Output of a DFT surrogate for possibly hypothetical materials (not calculations)

InAs/AlxGa1−xAs (x = 0.875) heterostructure, (001) orientation, at the in-plane lattice constant of In0.125Ga0.875As by ML-HSE06 + SOC (remark: this method failed a lab check) -> electron barrier from the first layer into the second 0.84 eV